Surrogate-model predictions for real and hypothetical materials (not first-principles results).

With ML-HSE, we obtain for CaZn15TePRhS16 (P-1, triclinic) a predicted band-gap energy of 1.39 eV. With ML-RPBE, we obtain for the (0 1 0) surface of W3AlC (Cmcm, orthorhombic) a RPBE adsorption energy of CO of -1.69 eV. With ML-r²SCAN, we obtain for Mg2MnRh5B2 (P4/mbm) an intraband plasma frequency of 3.38 eV. With ML-r2SCAN+rVV10, we obtain for the (1 0 0) surface of ZrLi (P4/mmm, tetragonal) a workfunction of 3.23 eV. With ML-HSE, we obtain for Na3AlV2O8 (P-3m1, trigonal) a high-frequency dielectric constant ε_∞ of 3.17. Calculations on Li2Ag4PbBr8 (P-3m1) with ML-r2SCAN+rVV10 yield a predicted band-gap energy of 2.15 eV. With ML-r²SCAN, we obtain for C10H16N6O4S (P21/m) (remark: without LO-TO splitting) a maximum zone-center phonon frequency (no LO-TO splitting) of 3372 1/cm. With ML-HSE, we obtain for the v_N defect in La2(CN2)NBr (P3c1, trigonal) (remark: further charges may be stable) a (0/-) defect level above the top of the valence band of 3.31 eV. Calculations on amorphous Si58B42 oxynitride with 89% N with ML-r²SCAN (remark: a learned potential made the glass) yield a low-frequency dielectric constant of 7.27. With an ML model of a learned potential, we obtain for a-Si-Al-O-N (cation ratio Si:Al = 83:17, N/(N+O) = 0.1) a mass per unit volume of 2.37 g/cc. Calculations on KNbO3/PbTiO3 on BaHf0.25Ti0.75O3(001) with an ML model of a dielectric-dependent hybrid with spin–orbit coupling (remark: this method failed a lab check) yield a valence-band offset (first layer minus the second layer) of -0.90 eV. Calculations on the 1L-α-In2Se3 (tetrahedral In down)/Ni (100) interface with ML-r2SCAN+rVV10 yield an energy per unit area to separate the interface into unrelaxed slabs of 3.63 J m⁻². With ML-r²SCAN, we obtain for Fe3Os on top of a-ZrO2 (remark: a learned potential made the glass) a work per unit area to separate the interface without relaxation of 2.36 J m⁻². Calculations on the (10-10) surface of Y7Pt3 (P6_3mc, hexagonal) with ML-r²SCAN yield a specific surface energy of 1.07 J m⁻². Calculations on a-TaSiAlOx (Ta:Si:Al = 55:37:8) with ML-r²SCAN (remark: a learned potential made the glass) yield a predicted bandgap with tail states of 3.80 eV. Calculations on the 1L-MoSi2N4/Td-WTe2 interface with ML-r2SCAN+rVV10 yield an energy per unit area to separate the interface into unrelaxed slabs of 0.26 J m⁻². Calculations on Sc(NH3)2Cl3 (P-1, triclinic) with ML-HSE yield a predicted band-gap energy of 5.48 eV. Calculations on the v_Ga[0] defect in RhGa13 (C2/m, monoclinic) (Ga-rich) with ML-r²SCAN yield an energy of formation of 0.18 eV. Calculations on LaPtIrGe2 (I-4m2, tetragonal) with ML-r²SCAN yield a modulus of rigidity (G) of 58 GPa. With ML-r2SCAN+U, we obtain for Zn5Fe3Ni2Se10O40 (I-4m2) a CBM effective mass of 6.8 m0. Calculations on PtGa3(TaO2)4(TaO3)16 (C2) with ML-HSE yield a predicted band-gap energy of 2.23 eV. Calculations on Cr on Mg's site in Mg2SbN3 (Cmc21) with ML-DD-RSH-CAM (remark: further charges may be stable) yield a (0/-) defect level above the top of the valence band of 3.33 eV. Calculations on the (1 1 0) surface of MoMn3C (P-4m2, tetragonal) with ML-r²SCAN yield a specific surface energy of 1.97 J m⁻². Calculations on BeCo3Ni4Pd2Pt4 (R3m) with ML-HSE yield a predicted band-gap energy of 0.00 eV.